| Formula | Symmetry | Theory | ⟨ωph⟩ [1/cm] |
|---|---|---|---|
| CaZr2O5 | Pbam | ML-DFT (r2SCAN) | 343 |
| CsZnBr3 | Pnma | ML-r2SCAN+rVV10 | 96 |